Crystal  Symmetry  Case  Functional  Result
GePd2S2Se2  P21/m, no. 11  -  ML-r2SCAN+SOC  SOC-induced valence-band spin splitting 0.00 meV
Au14AcGa  P312  -  ML-r2SCAN  DOS at E_F 0.290 per eV per atom
N2PdPtRh2  P4/mmm, no. 123  -  ML-r2SCAN  plasmonic FOM (−Re ε/Im ε) at 633 nm 0.51
Ba2GaO5Sb  Pnma, no. 62  -  ML-r2SCAN and r2SCAN+rVV10  highest polar LO phonon frequency 749 cm-1
In2O3TeZn  P1, no. 1  -  ML-r2SCAN+rVV10  predicted derivative of the smallest direct gap with respect to ln V -1.55 eV
EuH2  Fm-3m, no. 225  (100) face  ML-r2SCAN  isotropic surface stress f (tensile positive) 0.51 N/m
Al18Au27Pd3V  P3m1, no. 156  -  ML-r2SCAN  maximum local magnetic moment 2.23 μB
NbO2Cl  C2/c  -  ML-r2SCAN  vibrational free energy at 600 K -74 meV/atom